Output of a DFT surrogate:

formula & method & result \\
\hline
Si0.8125Ge0.1875/Si0.75Ge0.21875Sn0.03125 on Ge(001) & ML-HSE06 + spin-orbit coupling & estimated E$_g$(Si$_{0.75}$Ge$_{0.21875}$Sn$_{0.03125}$) 0.570 eV \\
InAs$_{1-x}$P$_x$ (x = 0.8125)–AlAs$_{1-x}$Sb$_x$ (x = 0.5625) heterointerface (substrate: InP(001)) & ML-HSE06 + spin-orbit coupling & estimated E$_g$(AlAs$_{0.4375}$Sb$_{0.5625}$) 1.49 eV \\
In$_x$Ga$_{1-x}$P (x = 0.5)–ZnSe heterointerface (substrate: GaAs(110)) & ML-HSE06 + spin-orbit coupling & estimated E$_g$(ZnSe) 2.34 eV \\
In$_{0.75}$Ga$_{0.25}$As$_{0.25}$P$_{0.75}$–GaAs$_{1-x}$P$_x$ (x = 0.875) heterointerface (substrate: In$_{0.625}$Ga$_{0.375}$P(001)) & ML-HSE06 + spin-orbit coupling & estimated E$_g$(GaAs$_{0.125}$P$_{0.875}$) 1.36 eV \\
Zn0.25Cd0.75Se/MgSe0.5Te0.5 on InP(001) & ML-HSE06 + spin-orbit coupling & estimated E$_g$(MgSe$_{0.5}$Te$_{0.5}$) 2.57 eV \\
GaAs/In0.875Al0.125P on AlAs0.25P0.75(001) & ML-HSE06 + spin-orbit coupling & estimated E$_g$(In$_{0.875}$Al$_{0.125}$P) 1.61 eV \\
In$_{0.125}$Ga$_{0.875}$As$_{0.625}$P$_{0.375}$–In$_x$Al$_{1-x}$P (x = 0.3125) heterointerface (substrate: GaAs(001)) & ML-HSE06 + spin-orbit coupling & estimated E$_g$(In$_{0.3125}$Al$_{0.6875}$P) 2.09 eV \\
Cd$_x$Zn$_{1-x}$O (x = 0.25)–Al$_x$Ga$_{1-x}$N (x = 0.25) heterointerface (substrate: AlN(0001)) & ML-HSE06 + spin-orbit coupling & estimated E$_g$(Al$_{0.25}$Ga$_{0.75}$N) 3.43 eV \\
AlSb–In$_{0.125}$Al$_{0.8125}$Ga$_{0.0625}$P heterointerface (substrate: AlAs$_{0.25}$P$_{0.75}$(110)) & ML-HSE06 + spin-orbit coupling & estimated E$_g$(In$_{0.125}$Al$_{0.8125}$Ga$_{0.0625}$P) 2.25 eV \\
AlAs$_{1-x}$P$_x$ (x = 0.1875)–Si$_{1-x}$Ge$_x$ (x = 0.125) heterointerface (substrate: GaAs(110)) & ML-HSE06 + spin-orbit coupling & estimated E$_g$(Si$_{0.875}$Ge$_{0.125}$) 0.90 eV \\
InP–GaAs$_{1-x}$Sb$_x$ (x = 0.4375) heterointerface (substrate: InP(110)) & ML-HSE06 + spin-orbit coupling & estimated E$_g$(GaAs$_{0.5625}$Sb$_{0.4375}$) 0.65 eV \\
Al$_x$Ga$_{1-x}$As (x = 0.5625)–Si$_{1-x}$Ge$_x$ (x = 0.1875) heterointerface (substrate: Si$_{0.5}$Ge$_{0.5}$(001)) & ML-HSE06 + spin-orbit coupling & estimated E$_g$(Si$_{0.8125}$Ge$_{0.1875}$) 0.93 eV \\
Si$_{1-x}$Ge$_x$ (x = 0.84375)–Si$_{0.875}$Ge$_{0.0625}$Sn$_{0.0625}$ heterointerface (substrate: GaAs(001)) & ML-HSE06 + spin-orbit coupling & estimated E$_g$(Si$_{0.875}$Ge$_{0.0625}$Sn$_{0.0625}$) 0.76 eV \\
GaAs0.75P0.25/Al0.4375Ga0.5625As0.75Sb0.25 on InAs0.75P0.25(001) & ML-HSE06 + spin-orbit coupling & estimated E$_g$(Al$_{0.4375}$Ga$_{0.5625}$As$_{0.75}$Sb$_{0.25}$) 0.89 eV \\
InAs$_{1-x}$P$_x$ (x = 0.5)–In$_{0.0625}$Al$_{0.9375}$As$_{0.8125}$Sb$_{0.1875}$ heterointerface (substrate: Al$_{0.75}$Ga$_{0.25}$As(110)) & ML-HSE06 + spin-orbit coupling & estimated E$_g$(In$_{0.0625}$Al$_{0.9375}$As$_{0.8125}$Sb$_{0.1875}$) 1.39 eV \\
In$_{0.5}$Ga$_{0.5}$As$_{0.5625}$Sb$_{0.4375}$–In$_{0.4375}$Al$_{0.4375}$Ga$_{0.125}$As heterointerface (substrate: InP(001)) & ML-HSE06 + spin-orbit coupling & estimated E$_g$(In$_{0.4375}$Al$_{0.4375}$Ga$_{0.125}$As) 1.28 eV \\
Al$_{0.0625}$Ga$_{0.9375}$As$_{0.5625}$Sb$_{0.4375}$–In$_{0.125}$Ga$_{0.875}$As$_{0.125}$Sb$_{0.875}$ heterointerface (substrate: InP(001)) & ML-HSE06 + spin-orbit coupling & estimated E$_g$(In$_{0.125}$Ga$_{0.875}$As$_{0.125}$Sb$_{0.875}$) 0.492 eV \\
Al0.125Ga0.875As0.75Sb0.25/Al0.5625Ga0.4375As0.875P0.125 on InAs(001) & ML-HSE06 + spin-orbit coupling & estimated E$_g$(Al$_{0.5625}$Ga$_{0.4375}$As$_{0.875}$P$_{0.125}$) 0.82 eV \\
Zn$_{0.375}$Mg$_{0.625}$Se$_{0.625}$Te$_{0.375}$–Zn$_x$Cd$_{1-x}$Te (x = 0.5625) heterointerface (substrate: GaSb(001)) & ML-HSE06 + spin-orbit coupling & estimated E$_g$(Zn$_{0.5625}$Cd$_{0.4375}$Te) 1.57 eV \\
In0.1875Al0.625Ga0.1875As/Si on Si0.5Ge0.5(001) & ML-HSE06 + spin-orbit coupling & estimated E$_g$(Si) 0.91 eV \\
AlSb–In$_{0.75}$Ga$_{0.25}$As$_{0.625}$Sb$_{0.375}$ heterointerface (substrate: GaSb(001)) & ML-HSE06 + spin-orbit coupling & estimated E$_g$(In$_{0.75}$Ga$_{0.25}$As$_{0.625}$Sb$_{0.375}$) 0.130 eV \\
In0.4375Ga0.5625Sb/In0.1875Ga0.8125As0.625Sb0.375 on InAs0.75Sb0.25(001) & ML-HSE06 + spin-orbit coupling & estimated E$_g$(In$_{0.1875}$Ga$_{0.8125}$As$_{0.625}$Sb$_{0.375}$) 0.180 eV \\
In0.875Ga0.125As0.25P0.75/In0.6875Al0.3125As0.75Sb0.25 on InP(001) & ML-HSE06 + spin-orbit coupling & estimated E$_g$(In$_{0.6875}$Al$_{0.3125}$As$_{0.75}$Sb$_{0.25}$) 0.70 eV \\
In0.125Al0.875As/In0.5Al0.5As on In0.375Al0.625As(001) & ML-HSE06 + spin-orbit coupling & estimated E$_g$(In$_{0.5}$Al$_{0.5}$As) 1.47 eV \\
InP–Al$_x$Ga$_{1-x}$As (x = 0.8125) heterointerface (substrate: InP(110)) & ML-HSE06 + spin-orbit coupling & estimated E$_g$(Al$_{0.8125}$Ga$_{0.1875}$As) 1.64 eV \\
In0.75Ga0.25As/Zn0.375Cd0.25Mg0.375Se0.875Te0.125 on ZnTe(110) & ML-HSE06 + spin-orbit coupling & estimated E$_g$(Zn$_{0.375}$Cd$_{0.25}$Mg$_{0.375}$Se$_{0.875}$Te$_{0.125}$) 1.88 eV \\
GaAs$_{1-x}$Sb$_x$ (x = 0.375)–GaAs$_{1-x}$Sb$_x$ (x = 0.5) heterointerface (substrate: InP(001)) & ML-HSE06 + spin-orbit coupling & estimated E$_g$(GaAs$_{0.5}$Sb$_{0.5}$) 0.73 eV \\
Al$_x$Ga$_{1-x}$As (x = 0.4375)–Al$_{0.375}$Ga$_{0.625}$As$_{0.8125}$Sb$_{0.1875}$ heterointerface (substrate: AlAs$_{0.5625}$P$_{0.4375}$(001)) & ML-HSE06 + spin-orbit coupling & estimated E$_g$(Al$_{0.375}$Ga$_{0.625}$As$_{0.8125}$Sb$_{0.1875}$) 1.41 eV \\
In$_{0.5}$Al$_{0.5}$As$_{0.9375}$P$_{0.0625}$–In$_{0.3125}$Al$_{0.6875}$As$_{0.875}$P$_{0.125}$ heterointerface (substrate: GaAs(001)) & ML-HSE06 + spin-orbit coupling & estimated E$_g$(In$_{0.3125}$Al$_{0.6875}$As$_{0.875}$P$_{0.125}$) 1.79 eV \\
In$_x$Ga$_{1-x}$As (x = 0.3125)–In$_{0.375}$Al$_{0.625}$As$_{0.8125}$Sb$_{0.1875}$ heterointerface (substrate: InP(001)) & ML-HSE06 + spin-orbit coupling & estimated E$_g$(In$_{0.375}$Al$_{0.625}$As$_{0.8125}$Sb$_{0.1875}$) 1.40 eV \\
Al$_x$Ga$_{1-x}$N (x = 0.75)–In$_x$Al$_{1-x}$N (x = 0.125) heterointerface (substrate: Al$_{0.25}$Ga$_{0.75}$N(10−10)) & ML-HSE06 + spin-orbit coupling & estimated E$_g$(In$_{0.125}$Al$_{0.875}$N) 4.43 eV \\
CdSe$_{1-x}$Te$_x$ (x = 0.6875)–InSb heterointerface (substrate: InSb(110)) & ML-HSE06 + spin-orbit coupling & estimated E$_g$(InSb) 0.084 eV \\